| Formula | Space group | System | Functional | Remark | Result |
|---|---|---|---|---|---|
| HfSiO4 with a GaZr overlayer, interfacial oxygen 2 nm⁻² | - | - | ML-DFT (r2SCAN) | a learned potential made the glass; this method failed a lab check | gate electrode EWF 4.2 eV |
| film of LaB6(111) (Pm-3m) on Sr3P2O8(0001) (R-3m) | - | - | ML-r²SCAN+rVV10 with HSE06 band edges | this method failed a lab check | electron Schottky barrier 4.0 eV |
| CuZnInSe3 | Cm | In on Zn's site | ML-hybrid DFT (HSE06) | further charges may be stable | ε(+1/0) − Ev 1.0 eV |
| PtPb4 on Si(110), with segregated Ti | - | - | ML-r²SCAN with HSE06 band edges | this method failed a lab check | electron Schottky barrier 0.5 eV |
| a-Al–Si–O–N (22.1 at.% Al, 19.6 at.% Si, 30.3 at.% O and 28 at.% N) | - | - | ML-r²SCAN+rVV10 | a learned potential made the glass | gravimetric density 3.0 g/cm³ |
| C11H14BrNO3 | P2_1 | - | ML-hybrid DFT (HSE06) | - | predicted band gap 4.7 eV |
| SnPdO3 (tin palladium oxide) | Amm2 | (131) surface | ML-DFT (r2SCAN) | - | surface energy per unit area 1.1 J m⁻² |
| Ba3Cu2SiGe2Pt6 | I4mm | - | ML-DFT (r2SCAN) | - | shear modulus μ 29 GPa |